About these data: all values are estimated by a machine-learned model of the named method and are neither calculated nor measured. Some random noise has been added.

Entry for a monovacancy with two Se and one In substituted in its first shell in silicon: estimated HSE06 total complex binding energy (summed formation energies of the neutral constituents minus that of the neutral cluster) = about 7.1 eV.
System: F at an interstitial site next to a single H interstitial in SiGe, ordered as zinc blende (the real alloy is random) (remark: all defects neutral); functional: estimated HSE06; pair binding energy: about 1.6 eV.
When Cu at a site normally held by Si adjacent to the Pt interstitial in SiGe, ordered as zinc blende (the real alloy is random) is treated with estimated HSE06, the pair binding energy (energy of the isolated neutral defects minus that of the neutral pair) is 1.3 eV.
Evaluating the defect-pair binding energy for the Zr-on-Si substitution in the first coordination shell of substitutional Se on the Ge site in SiGe, ordered as zinc blende (the real alloy is random) (remark: all defects neutral) with estimated HSE06 gives about 1.8 eV.
The estimated HSE06 prediction for the interstitial trapping energy of the Zr interstitial held at the vacancy-dopant cluster Bi3V in germanium (remark: all defects neutral) is about 1.9 eV.
Within the estimated HSE06 approximation, the capture energy (drop in energy on adding one neutral interstitial to the neutral cluster) for the Cl_i defect trapped by the dopant-decorated vacancy Zn4V in germanium takes the value 5.47 eV.
Result for B at an interstitial site trapped by the Ga4V cluster in Si, estimated HSE06 level, interstitial binding energy (relative to the existing neutral cluster and a distant neutral interstitial, positive if bound): 3.5 eV.
With the estimated HSE06 functional, the stepwise interstitial binding energy for the complex formed when one Cl atom in an interstitial position joins a dopant-vacancy complex of composition Ge2V in silicon (remark: all defects neutral) works out to about 3.6 eV.
For Ag on the Ge sublattice next to an interstitial Mn atom in SiGe, the binding energy (drop in energy from two distant neutral defects to one neutral pair) at the estimated HSE06 level of theory is 1.9 eV.
Applied to the Fe_i defect held at the Al4V cluster in germanium (remark: all defects neutral), estimated HSE06 gives the incremental interstitial binding energy as 1.9 eV.
For a system consisting of the F_Ge substitutional defect immediately neighbouring S substituting for Si in SiGe, ordered as zinc blende (the real alloy is random), the estimated HSE06 neutral complex binding energy is 2.0 eV.
